## orthorhombic Na₂Sr₅Y₂H₄O₁₂ [Fmm2, #42]
ML-r2SCAN results
electron band mass: 0.64 m_e

## hexagonal Y₄Ni₁₂Al [P6₃/m, #176]
ML-r2SCAN results
predicted band-gap energy: 0.00 eV

## CdS/InₓGa₁₋ₓAs (x = 0.125) heterostructure on In₀.₁₈₇₅Al₀.₁₈₇₅Ga₀.₆₂₅As(110)
ML-HSE06 with spin–orbit coupling results
remark: this method failed a lab check
conduction-band edge of In₀.₁₂₅Ga₀.₈₇₅As above that of CdS: 0.26 eV

## tetragonal ZrCdS [P4/nmm, #129]
ML-PBEsol with spin–orbit coupling results
electrical resistivity at 300 K: 35.3 micro-ohm cm